Estimates, from a fitted model

Hint: Mg$_{1.98}$Zn$_{0.02}$CuV$_{2}$O$_{8}$ (P2$_{1}$/c, No. 14) has an ML-estimated energy gap of 2.1 eV.

Hint: Au$_{5}$B$_{3}$ has an ML-estimated Debye temperature θ_D of 190 K.